Estimates for ideal, clean interfaces

Within ML-estimated r²SCAN+rVV10, a cubic Fe (100)/half-Heusler YPtSb (100) stack (remark: this method failed a lab check: work of separation) is found to have an interfacial work of separation of 2.1 J m⁻².
a cubic ScAl3 (110)/hexagonal MoS2 (0001) stack was studied in ML-estimated r²SCAN+rVV10 (remark: this method failed a lab check: work of separation), where its interfacial work of separation equals 0.9 J m⁻².
a TiSi2 (001) [Fddd]/β-Ta2N (0001) stack was studied in ML-estimated r²SCAN+rVV10, where its interfacial work of separation equals 4.9 J m⁻².
a cubic YPt3 (111)/cubic PrB6 (111) stack was studied in ML-estimated r²SCAN+rVV10, where its interfacial work of separation equals 3.5 J m⁻².